Surrogate-model predictions

| Crystal | Symmetry | Functional | Cohesive energy [eV/atom] |
|---|---|---|---|
| NReSi2TaTc | P4/mmm, No. 123 | ML-r²SCAN | 6.60 |
| AgInCoO4 | P2/c | ML-r²SCAN | 4.13 |
| Ca9Ti3Ac8O36 (calcium titanium actinium oxide) | C2, No. 5 | ML-r²SCAN | 5.99 |
| Cl8Mg6PoTe | P1, No. 1 | ML-r²SCAN+rVV10 | 3.41 |
| Ta5CoRu4 intermetallic | P4/mmm, No. 123 | ML-r²SCAN | 7.31 |
| CaNiHg3 intermetallic | Pm-3m, No. 221 | ML-r²SCAN | 1.92 |
| Mg2Au4Sr | C2/m | ML-r²SCAN | 3.31 |
| MgAl2C2 (magnesium aluminum carbide) | P2_1/m, No. 11 | ML-r²SCAN | 4.94 |
| Ca8AgMg2 | Pmn21 | ML-r²SCAN | 2.17 |
| Sc3Ga5 intermetallic | Im-3m, No. 229 | ML-r²SCAN | 3.87 |
| ClLa2O12Sb2V | P2_1/m, No. 11 | ML-r²SCAN | 5.18 |
| MnPb intermetallic | P6_3/mmc, No. 194 | ML-r²SCAN | 2.83 |
| GeK2O21Se6 | P-3, No. 147 | ML-r²SCAN | 3.58 |
| GeI2F2 | C2/c | ML-r²SCAN+rVV10 | 3.18 |
| KCeAgTe3 (potassium cerium silver telluride) | P-43n, No. 218 | ML-r²SCAN+rVV10 | 3.75 |
| Ag3In2S5 | Imm2 | ML-r²SCAN | 3.23 |
| Tl2SnCl4 (thallium tin chloride) | P2_12_12, No. 18 | ML-r²SCAN+rVV10 | 3.16 |
| Ge3Hf2N10Ta5 | P6_3/mmc, No. 194 | ML-r²SCAN | 6.69 |
| ThCoAlGe (thorium cobalt aluminum germanide) | Cmcm, No. 63 | ML-r²SCAN | 5.11 |
| NiGa6As2 (nickel gallium arsenide) | C2/m, No. 12 | ML-r²SCAN | 3.22 |
| Fe2NiTe6 (iron nickel telluride) | P-31m, No. 162 | ML-r²SCAN+rVV10 | 3.38 |
| Pr2YBi3 intermetallic | I4/mmm, No. 139 | ML-r²SCAN+rVV10 | 4.59 |
| WNb2Mn3 intermetallic | P4/mmm, No. 123 | ML-r²SCAN | 4.96 |
| Sc2ZnN (scandium zinc nitride) | P6_3/mmc, No. 194 | ML-r²SCAN+rVV10 | 4.87 |
| Be3Y2O4 (beryllium yttrium oxide) | I-4m2, No. 119 | ML-r²SCAN | 6.11 |
| Cl2Gd2NORb | Cmme, No. 67 | ML-r²SCAN+rVV10 | 5.39 |
| InNiPSnY2 | P1, No. 1 | ML-r²SCAN | 4.60 |
| TlCu2VSe4 (thallium copper vanadium selenide) | C2/m, No. 12 | ML-r²SCAN | 3.61 |
| BaTi2NiIr3 intermetallic | P-3m1, No. 164 | ML-r²SCAN | 5.91 |
| B2Ge3Ni4 | Cmmm, No. 65 | ML-r²SCAN | 4.82 |
| FrSc6N8 (francium scandium nitride) | P2_1/m, No. 11 | ML-r²SCAN+rVV10 | 5.89 |
| LaPdMn2 intermetallic | Cmcm, No. 63 | ML-r²SCAN | 3.97 |